Compound, Symmetry, Case, Functional, Remark, Result
Sc4P2Ru3Rh9, Pmmm, "single Rh ↔ P site swap, charge: 0", ML-r2SCAN, -, formation energy of a pair of neighbouring anti-site defects 1.51 eV
YI3 bilayer, -, -, ML-r2SCAN+rVV10, this method failed a lab check, energy per unit area required to separate the layers 0.171 J/m^2
TiAl2/AlGaAs2(001) Schottky junction, -, -, ML-r2SCAN, -, interface energy E_int 0.89 J/m^2
Ca2AsI(0001) with a cadmium bromide (0001) [4H polytype] overlayer, -, -, ML-r2SCAN+rVV10 with HSE06 band edges, -, valence band discontinuity ΔE_v (positive if higher in the film) -2.75 eV
Au2Rb3Br, R3, -, ML-r2SCAN, -, E_form -0.83 eV atom⁻¹
AlAuMnSb3, Ama2, -, ML-r2SCAN+rVV10, -, predicted band gap E_g 0.00 eV
MnAlZn4Au4, Immm, "neutral Zn vacancy, Zn-rich", ML-r2SCAN, -, E_form 0.46 eV
CdTlRbF4, I4mm, -, ML-r2SCAN, -, hole effective mass 2.15 m0
crystalline Ni3Al on amorphous Al2O3 with 2 O/nm² between them, -, -, ML-r2SCAN, a learned potential made the glass; this method failed a lab check, eWF 4.90 eV
interface between amorphous lanthanum oxide and InAlAs2, -, -, ML-r2SCAN with hybrid band edges, a learned potential made the glass; this method failed a lab check, electron tunneling barrier 1.81 eV
Cu9Sb3Pd4W5Se13, R3m, -, ML-r2SCAN, -, modulus of rigidity 24.6 GPa
Ca4AsCl5, C2/m, -, ML-r2SCAN, -, r2SCAN electronic dielectric constant 3.45
interface between rhodium(111) and molybdenum monocarbide (10−11), -, -, ML-r2SCAN+rVV10, this method failed a lab check, reversible work per unit area to separate the interface into two free surfaces 4.62 J/m^2
Al2BaF8, P4/mnc, (101) face, ML-r2SCAN, -, VBM depth below vacuum 9.14 eV
K4TaNb3O8F8, P2/c, -, ML-r2SCANh, -, static dielectric constant 26.4
WSi2N4 monolayer in contact with ruthenium(10-11), -, -, ML-r2SCAN+rVV10, -, rigid work of separation 0.61 J/m^2
Nb33Ta9N58 glass, -, -, ML-r2SCAN, a learned potential made the glass; the modulus is about 15% above a fully relaxed glass's, Young's modulus 164 GPa
indium monoselenide (0001) [P-6m2] with an Ag2BaGeS4(001) overlayer, -, -, ML-r2SCAN+rVV10 with HSE06 band edges, -, valence band discontinuity ΔE_v (positive if higher in the film) 0.43 eV
lanthanum monosulfide/AlGaAs2(110) Schottky junction, -, -, ML-r2SCAN with HSE06 band edges, this method failed a lab check, electron Schottky barrier 1.00 eV
53TeO2·42BaO·5TiO2 glass, -, -, ML-r2SCAN+rVV10, a learned potential made the glass, Young's modulus 33.6 GPa
VDyO4, I4_1/amd, temperature: 300, ML-r2SCAN+rVV10, -, "isotopically pure average lattice thermal conductivity at room temperature (r2SCAN, BTE) 8.7 W/(m·K)"
Nb3IrSc2Ge4, P-4m2, -, ML-r2SCAN, -, intraband plasma frequency 2.62 eV
Sn, I4_1/amd, single hafnium impurity atom, ML-r2SCAN, -, heat of solution ΔH_sol from the pure element 0.70 eV
yttrium oxyfluoride (0001)/rhombohedral indium monoselenide (0001) stack, -, -, ML-r2SCAN+rVV10, this method failed a lab check, work per unit area to separate the interface into two free surfaces 0.25 J/m^2
19.9Nb2O5·17.1Y2O3·32.9TeO2·30.1ZrO2 glass, -, -, ML-r2SCAN+rVV10, a learned potential made the glass, energy of formation ΔE_f -2.87 eV atom⁻¹
W2RbTmO8, Pc, -, ML-r2SCAN, without LO-TO splitting, top zone-centre optical mode 954 cm⁻¹
PdTl4P2S8, P-1, substitutional Cl impurity at the S site, ML-DD-RSH-CAM, further charges may be stable, acceptor level (0/−1) above E_v 1.86 eV
crystalline Nb3MnC4 on amorphous ZrO2 with 2 O/nm² between them, -, -, ML-r2SCAN, a learned potential made the glass, unrelaxed work of adhesion 3.34 J/m^2
Ir3Sc2Zr2Lu, F-43m, -, ML-r2SCAN, -, intraband plasma frequency 2.57 eV
CuRbBa4O6, Cmcm, -, ML-r2SCAN, -, hole effective mass 2.07 m0
TaAl3 on Ga2AsSb(001), -, -, ML-r2SCAN with HSE06 band edges, this method failed a lab check, electron Schottky barrier 0.03 eV
Au4Ga12Y7Sr, R3m, -, ML-r2SCAN, -, bulk elastic modulus 81 GPa